Estimated by a model fitted to DFT

monoclinic HfO2, F substituting for O immediately neighbouring Cd at a site normally held by Hf by estimated HSE06 => binding energy (attraction positive) for Cd_Hf(0) + F_O(+1) → Cd_Hf–F_O(+1) 0.45 eV